## Ta2NiS6 homobilayer
ML-r²SCAN+rVV10 results
remark: this method failed a lab check
work of separation: 0.33 J/m²

## tetragonal AlInAs2(001) [zincblende (100)]/cubic ZnGa2O4(100)
ML-r²SCAN+rVV10 results
remark: this method failed a lab check
work of separation: 1.6 J/m²

## ZrN on InAlAs2(001)
ML-r²SCAN with HSE06 band edges results
remark: this method failed a lab check
electron barrier: 0.6 eV

## CuNi2Ca2 in Immm
ML-r²SCAN+rVV10 results
formation energy: -0.1 eV per atom

## I4/m Nb4N5(100) on Pbcn CaNb2O6(110)
ML-r²SCAN+rVV10 with HSE06 band edges results
remark: this method failed a lab check
electron barrier: 0.9 eV

## Mo7C2 in P21/c
ML-DFT (r2SCAN) results
bulk modulus: 286 GPa

## P63mc CdS(11-20) on I4/mmm Nd2O2Te(101)
ML-r²SCAN+rVV10 with HSE06 band edges results
remark: 4f levels left out
valence offset (film less substrate): -1.4 eV

## AuIn2(111)/monolayer Bi2Te3 junction
ML-r²SCAN+rVV10 with HSE06 band edges results
remark: this method failed a lab check
electron barrier: -0.7 eV

## Ir2Pd13 in P-1
ML-DFT (r2SCAN) results
formation energy: 0.1 eV per atom

## Hf3NbN in Pm-3m, (100) surface
ML-DFT (r2SCAN) results
work function: 3.6 eV

## TlPTeO5 in P-1
ML-DFT (r2SCAN) results
hole mass: 2.6 m_e

## melt-quenched amorphous Si51Ta19Te30
ML-r²SCAN with HSE06's shift results
remark: a learned potential made the glass; this method failed a lab check
estimated Tauc gap: 1.4 eV

## melt-quenched amorphous 56.4HfO2-16Ta2O5-20.9GeO2-6.7La2O3 (mol%)
ML-DFT (r2SCAN) results
remark: a learned potential made the glass
static dielectric constant: 17

## V20Pr5Si16B2 in P3m1
ML-DFT (r2SCAN) results
bulk modulus: 145 GPa

## B8H10K2N2Zn in C2/c, (100) surface, from the bulk band edges
ML-hybrid DFT (HSE06) results
ionization energy: 5.7 eV

## YBiSe3 in Pnma
ML-r²SCAN+rVV10 results
shear modulus: 21 GPa